Output of a DFT surrogate for known or invented materials:

| Crystal | Symmetry | System | Theory | Remark | Result |
|---|---|---|---|---|---|
| PdIn/ZrO<sub>2</sub>, interfacial oxygen 2 nm⁻² | - | - | ML-r2SCAN | a learned potential made the glass; this method failed a lab check | WF_eff 4.68 eV |
| Ca–α-Ga<sub>2</sub>O<sub>3</sub>(11-20) interface | - | - | ML-r2SCAN | - | interface energy E<sub>int</sub> -6.48 J m⁻² |
| P63/mmc MoS2(0001) on P-3m1 CaMg2Sb2(0001) | - | - | ML-r²SCAN+rVV10 with HSE06 band edges | - | barrier height for holes going from MoS<sub>2</sub> to CaMg<sub>2</sub>Sb<sub>2</sub> -1.26 eV |
| C10H8ClN3O4 | P-1 | - | ML-r²SCAN+rVV10 | - | predicted bandgap energy 2.10 eV |
| Ga3AlP4 | P-43m | Mg on Ga's site | ML-r²SCAN with HSE06 band edges | further charges may be stable | (0/-1) acceptor level above the valence band 0.06 eV |
| I4/mmm Pt2Si(100) on I-42d ZnGeP2(110) | - | - | ML-r²SCAN+rVV10 with HSE06 band edges | this method failed a lab check | Schottky barrier Φ<sub>n</sub> 1.08 eV |
| a-Si<sub>19.4</sub>Bi<sub>19.4</sub>O<sub>47.7</sub>N<sub>13.5</sub> | - | - | ML-r²SCAN+rVV10 | a learned potential made the glass | elastic modulus (E) 71 GPa |
| (001) B4 S1 V4 surface | I4/m | - | ML-r2SCAN | - | surface formation energy 1.99 J m⁻² |